# Neural-network predictions for real and hypothetical materials (not first-principles results)

compound & symmetry & method & result \\
\hline
monoclinic Sr4GaSbO8 & P21/c & ML-r²SCAN shifted to the HSE06 gap & optical absorption coefficient for vertical transitions at a wavelength of 589 nm 0.0 per μm \\
monoclinic MnFeHfN3 & Pc & ML-r²SCAN & volume 11.7 Å³ per atom \\